Output of a DFT surrogate for known or invented materials (not first-principles results).

We ran ML-r2SCAN on a (10-1)-oriented Al5Fe6Ta surface (#10) and found that its work function is 4.34 eV.
When a (211)-oriented Pt3Rh surface (#225) is calculated with ML-r2SCAN, the work function is 5.25 eV.
When a (20-1)-oriented MnRhZn surface (#8) is calculated with ML-r2SCAN, the work function is 4.32 eV.
We ran ML-PBEsol on a (10-14)-oriented N3Ti2Zn surface (#160) and found that its work function is 3.60 eV.